The numbers that follow are not calculations or measurements: all are machine-learned estimates of what the specified method would give. Some random noise has been added.

If you need the pair dissociation energy (energy needed to split the neutral pair into isolated neutral defects) for the 1NN complex of the B_i defect with one B atom in place of a host Zn atom in zinc-blende ZnSe, ML-predicted HSE06 gives 2.39 eV.
Using ML-predicted HSE06, we find that the pairwise binding energy for Al at an interstitial site and Co on the Si sublattice in adjacent positions in the 4H-SiC lattice (remark: all defects neutral) is 5.5 eV.
The ML-predicted HSE06 number for the pair dissociation energy (energy needed to split the neutral pair into isolated neutral defects) of the nearest-neighbour configuration of the vanadium interstitial and one Bi atom in place of a host O atom in rutile TiO2 is about 1.1 eV.
When Hf at an interstitial site in the first coordination shell of the Sb-on-O substitution in hexagonal La2O3 is treated with ML-predicted HSE06, the association energy (energy released on pairing, with all species neutral) is 3.76 eV.
Applied to zinc-blende ZnTe containing the Nb_Zn substitutional defect and Se at a site normally held by Te as nearest neighbours, ML-predicted HSE06 gives the binding energy (neutral pair relative to its separate neutral parts, positive if bound) as about 0.50 eV.
Applied to an extra Cr atom on the monolayer as a nearest neighbour of a single Al atom replacing W in monolayer WSe2 (remark: all defects neutral), ML-predicted HSE06 gives the binding energy as 3.1 eV.
For a system consisting of the nearest-neighbour pair of a single Ti interstitial and one H atom in an interstitial position in 4H-SiC (remark: all defects neutral), the ML-predicted HSE06 defect-pair binding energy is 2.02 eV.
